Properties predicted by machine learning for known or invented materials

ML-r2SCAN on a learned potential's paths run on PtPd3Ge4 (No. 6), germanium vacancy migration, path: the easiest finished: diffusion energy barrier = 0.93 eV
an ML model of the study of a defect (r2SCAN+rVV10, against HSE06's band edges) run on V2O5 (No. 12), substitutional tin impurity at the vanadium site (Sn_V) (remark: further charges may be stable) finished: mid-gap defect formation energy in the most favourable chemical-potential limit = 2.60 eV